We used a machine-learned model to estimate what the named method would give for every value below; these are not calculations or measurements. Some random noise has been added.

Modelling the first-neighbour pair formed by an interstitial Mn atom and the Te-on-Ge substitution in Ge (Fd-3m) with ML-HSE06, one finds that the pair dissociation energy (energy needed to split the neutral pair into isolated neutral defects) is 1.0 eV.
Note on a pair of adjacent defects in SiGe, ordered as zinc blende (the real alloy is random) comprising interstitial Pd and the Cd_Ge substitutional defect: binding energy (drop in energy from two distant neutral defects to one neutral pair) with ML-HSE06 is 1.3 eV.
Property: interstitial trapping energy; system: the O_i defect bound to a vacancy decorated with four Si on adjacent substitutional sites in Ge (Fd-3m) (remark: all defects neutral); ML-HSE06 value: about 3.1 eV.
For a system consisting of the complex formed when interstitial Ag joins the S3V cluster in silicon, the ML-HSE06 interstitial binding energy (relative to the existing neutral cluster and a distant neutral interstitial, positive if bound) is 2.8 eV.
When the vacancy-dopant cluster As3MgV in germanium is treated with ML-HSE06, the total binding energy (fully separated minus clustered, neutral charge states throughout) is about 6.5 eV.
The binding energy (neutral pair relative to its separate neutral parts, positive if bound) for a single Pt atom replacing Si directly beside interstitial Co in SiGe, ordered as zinc blende (the real alloy is random), according to ML-HSE06, is about 1.7 eV.
